Estimated by a model fitted to DFT

estimated HSE06 predicts that a Co interstitial next to an O interstitial in HfO2 in Pca21 (remark: shallow levels aren't counted) has a (+1/0) level measured from the valence band maximum of 2 eV.
ML-predicted HSE06 gives K replacing a C atom beside an As_Si substitution in 4H-SiC in P63mc (remark: shallow levels aren't counted) a -1/-2 level relative to the VBM of 2.07 eV.